These calculated values have been blurred a little, so none is exact.

Approximate DFT-r2SCAN migration barrier (along [0 1 0]) for Be migration by the interstitial mechanism in Al2O3 (C2/m, θ-phase, charge +2): 0.82 eV.
This section concerns a substitutional antimony impurity at the amorphous-Ni$_{0.50}$Si$_{0.50}$-on-Si contact (sample 4, atomic plane 1, Si site 1, first shell of 1 Ni and 3 Si), whose segregation energy from the bulk in approximate HSE06 + spin-orbit coupling is -1.2 eV.
Evaluating the segregation energy (from the interior of Ge) for Na_i at the Ge/Si(110) heterointerface (1.59×10¹⁴ per cm²) with approximate DFT-r2SCAN gives about 0.04 eV.
Q: What is the approximate r2SCAN+rVV10 with HSE06 band edges hole barrier from the lower sheet into the upper for a MoSeTe/WS$_{2}$ heterobilayer (remark: this method failed a lab check: barrier for holes)? A: about -1.26 eV.
The approximate PBE0 binding energy (positive if they attract) (v_Si(-4) + H_i(+1) → v_Si–H_i(-3)) for a vacancy of Si next to interstitial H in HfSiO4 (I41/amd) (remark: v_Si(-4) may not be converged; v_Si can rearrange into a lower defect) is about 4.20 eV.
For the lowest energy found relative to the nearest pair (charge 0, 4.87 Å apart) for barium replacing hafnium neighboring the oxygen vacancy in monoclinic hafnium oxide (P2$_{1}$/c), the approximate DFT-r2SCAN value is about 2.34 eV.
For ZrS2 on ZrSeS, we find the approximate r2SCAN+rVV10 with HSE06 band edges electron barrier from the lower sheet into the upper to be -0.19 eV.
For a system consisting of As incorporated on the P sublattice at the In$_{0.5}$Al$_{0.5}$P-on-In$_{0.5}$Ga$_{0.5}$P(001) interface (1.55×10¹⁴ per cm²), the approximate DFT-HSE06 segregation energy (from the interior of In0.5Ga0.5P) is about 0.0 eV.
At the approximate DFT-HSE06 level, the binding energy (positive if they attract) (Hf_Si(0) + v_Si(0) → Hf_Si–v_Si(0)) for hafnium replacing silicon neighboring the silicon vacancy in alpha-quartz silica (remark: Hf_Si–v_Si can rearrange into a lower defect) is 2.36 eV.
Method: approximate HSE06 + spin-orbit coupling; property: hole barrier from the first layer into the second; structure: GaAs0.875P0.125/In0.625Al0.375P on GaAs(001); value: about 0.40 eV.
For the electron barrier from the lower sheet into the upper of a WSeS/GaSe heterobilayer, approximate r2SCAN+rVV10 with HSE06 band edges yields -0.7 eV.
For the unrelaxed work of separation of a CaLu gate electrode on amorphous Al$_{2}$O$_{3}$ (remark: a learned potential made the glass), approximate DFT-r2SCAN yields about 3.2 J/m².
For the metastable transition level below conduction band (-1/-2) of germanium replacing zirconium neighboring nitrogen replacing oxygen in monoclinic zirconia, approximate DFT-HSE06 yields 0.9 eV.
Q: What is the approximate DFT-r2SCAN segregation energy (from the interior of Si) for substitutional Se on Ge or Si sites at the Si$_{0.75}$Ge$_{0.25}$/Si(001) interface (1.69×10¹⁴ per cm²) (remark: the alloy is an ordered stand-in)? A: 0.0 eV.
The entry for BiI3 on InSe (remark: this method failed a lab check: barrier for holes) records the approximate r2SCAN+rVV10 with HSE06 band edges hole barrier from the lower sheet into the upper as about -0.2 eV.
The approximate DFT-HSE06 number for the metastable transition level above valence band (0/-1) of carbon replacing oxygen neighboring magnesium replacing hafnium in polar orthorhombic hafnium oxide (Pca2$_{1}$) is about 4.12 eV.
The approximate r2SCAN+rVV10 functional places the unrelaxed work of separation for single-layer BiOBr/RuO$_{2}$(110) at about 0.62 J/m².
